Estimates, from a fitted model

# ML-estimated elastic constant C11 [gigapascals]; ML-estimated linear thermal expansivity [10⁻⁶/K]; ML-estimated thermal conductivity [W/m·K]
Nb0.92Mo0.08: 258 7.5 35
Ti0.75Zr0.25C0.94: 488 8.0 34
TaNi2W2C: 455 7.0 11
ZnRu: 274 10.6 51
RbBr0.4Cl0.6: 34.2 38.0 1.9
Mo3Sn6.17Ni0.83: 195 12.3 5.7
Dy7VO13: 239 8.2 2.5
Fe0.53Ni0.47 (Fm-3m): 201 11.2 130
Ni2.84Si0.2Al0.88Ta0.08: 255 12.6 15
WNi2Ge2C: 298 9.6 15
W0.05Cr0.95 (Im-3m): 358 6.7 34
PC: 268 9.8 100
DyCo2B2C: 318 7.4 24
H8CeO6: 57 18.4 2.4
F: 6.3 44.1 2.3
CeOs2Ge2: 225 9.7 12
Li0.92Ag0.08NbIn0.027S3: 84 16.1 1.2
Rb6FeCo4Br18Cl3: 25.0 31.0 0.68
Y3Zr4N7: 422 7.8 49
EuCo4Sb12: 169 11.7 3.4
KCl0.27Br0.73: 36.6 38.8 2.9
IrCrPd6: 253 11.5 30
SiGa2FeSe6: 64 9.8 1.7
V3Bi: 246 10.2 5.4